Neither calculated nor measured, every value below is a machine-learned model's estimate of what the named method would find. Some random noise has been added.

The ML-predicted r2SCAN functional places the segregation energy (final minus initial energy as the dopant leaves the semiconductor interior for the best interface site) for the Si-on-Ge substitution at the boundary between Ge(110) and a film of Er3Si5 (remark: an idealized interface) at about -0.02 eV.
Next is the Sb_Ge substitutional defect at the interface of RhSi on Ge(110) (remark: an idealized interface), where ML-predicted r2SCAN puts the bulk-to-interface segregation energy at -1.07 eV.
At the ML-predicted r2SCAN level, the energy of segregation (dopant at the optimal interface site minus dopant in the semiconductor) for the C_Si substitutional defect at the interface between amorphous Ti0.8Si0.2O2 and SiGe(001) (remark: an idealized interface; a learned potential made the glass) is -1.2 eV.
This section concerns a substitutional Te atom located at the Si(001)/V3B2 (relaxed from COD 1510850) boundary (remark: an idealized interface), whose solute segregation energy (energy with the dopant at its preferred interface site less that with it in the semiconductor) in ML-predicted r2SCAN is about -1.55 eV.
Next is Sn substituting for Ge at the boundary between Ge(111) and a film of PtGe2 (remark: an idealized interface), where ML-predicted r2SCAN puts the bulk-to-interface segregation energy at about -0.1 eV.
When an extra S atom between lattice sites at the CaSi (CrB type)/SiGe(001) interface (remark: an idealized interface) is treated with ML-predicted r2SCAN, the solute segregation energy (energy with the dopant at its preferred interface site less that with it in the semiconductor) is -4.1 eV.
Within ML-predicted r2SCAN, the solute segregation energy (energy with the dopant at its preferred interface site less that with it in the semiconductor) for As substituting for Si at the interface between YRh and Si(001) (remark: an idealized interface) comes to -0.49 eV.
ML-predicted r2SCAN predicts the interfacial dopant segregation energy for Mg substituting for Si located at the Si(001)/amorphous Sc0.9Hf0.1O1.55 boundary (remark: an idealized interface; a learned potential made the glass) to be about -1.80 eV.
If you need the dopant segregation energy (positive if the dopant prefers the semiconductor interior to every interface site) for N substituting for Si at the plane of contact between Mo and Si(110) (remark: an idealized interface), ML-predicted r2SCAN gives -2.33 eV.
The table lists the ML-predicted r2SCAN bulk-to-interface segregation energy for substitutional P on the Si site in the interfacial region of TiN (rock salt)/Si(110) (remark: an idealized interface) as about -1.06 eV.
In ML-predicted r2SCAN, the bulk-to-interface segregation energy associated with interstitial H in the interfacial region of NbIr/Si(110) (remark: an idealized interface) is about -0.88 eV.
As for substitutional Ga on the Si site at the junction of Re and Si(111) (remark: an idealized interface), the interfacial dopant segregation energy with ML-predicted r2SCAN comes out at -0.82 eV.
Property: segregation energy per atom (most stable interface position minus a position inside the semiconductor); system: an extra Au atom between lattice sites at the interface of Si(001) with an overlayer of amorphous Ba0.8La0.2O1.1 (remark: an idealized interface; a learned potential made the glass); ML-predicted r2SCAN value: -2.3 eV.
